Machine-learning estimates (not simulated directly).

ML-r²SCAN run on In3 Ni1 (#129) finished: G-modulus = 26.5 GPa
ML-HSE06 + spin-orbit coupling run on interface of Hg₀.₆₈₇₅Zn₀.₃₁₂₅S₀.₀₆₂₅Te₀.₉₃₇₅ with Cd₀.₄₃₇₅Hg₀.₅₆₂₅Te, strained to CdTe (001) (remark: this method failed a lab check) finished: valence-band edge of Hg₀.₆₈₇₅Zn₀.₃₁₂₅S₀.₀₆₂₅Te₀.₉₃₇₅ above that of Hg₀.₅₆₂₅Cd₀.₄₃₇₅Te = 0.09 eV
ML-r2SCAN+rVV10 with HSE06 band edges run on cubic CoCr₂O₄(100) grown on orthorhombic Sr₃Sn₂O₇(100) finished: valence-band edge of CoCr₂O₄ above that of Sr₃Sn₂O₇ = 0.78 eV
ML-r2SCAN+rVV10 run on ordered Mg₀.₅Hg₀.₅GeP₂ (#82), at 300 K finished: phonon thermal conductivity of the isotopically pure crystal = 5.6 W/m-K
ML-r2SCAN with HSE06 band edges run on Ca3 Cd2 Ge2 O13 Sn4 (#4), antisite Cd on the O sublattice, in the growth that favours it most (remark: further charges may be stable) finished: defect formation enthalpy with the Fermi energy at midgap = 2.51 eV
ML-HSE06 run on (001) C1 Co1 F1 O3 surface (#129), from the bulk band edges finished: VBM depth below vacuum = 9.05 eV
ML-r2SCAN with HSE06 band edges run on Ag5 Ba2 Gd1 S6 (#12), antisite Ag on the Ba sublattice, in the growth that favours it most (remark: further charges may be stable) finished: defect formation enthalpy with the Fermi energy at midgap = 0.27 eV
ML-r²SCAN run on (Ca,V)Ox-inserted amorphous SiO₂/HfO₂ (inserted cations: 50% Ca, 50% V) (remark: a learned potential made the glass; this method failed a lab check; the HfO2 is largely crystalline) finished: ΔVth = -0.462 V
ML-r²SCAN run on Ga4 La5 Zn1 (#123) finished: E_form = -0.55 eV per atom
ML-HSE06 run on Ca2 O6 V1 W1 (#14) finished: ion-clamped dielectric constant = 6.99
ML-r2SCAN+rVV10 run on bilayer TaGaTe₄ (remark: this method failed a lab check) finished: W_sep = 0.323 J/m²
ML-r2SCAN on a learned potential's paths run on Ag1 Al1 Cd2 S4 (#31), Ag interstitial migration, ion charge: 1, path: the easiest finished: migration energy = 0.22 eV
ML-r²SCAN run on Sr2Zn3InSn4 (P-4m2) finished: bulk modulus K = 49.8 GPa
ML-r²SCAN run on (101̄0) Al1 As2 Zr6 surface (#189) finished: WF = 3.65 eV
ML-r2SCAN+rVV10 run on F6 O1 P1 Y1 (#36) finished: bulk modulus K = 43.0 GPa
ML-r2SCAN+rVV10 run on Y2ZrGeTe6 (Cm) finished: G-modulus = 18.7 GPa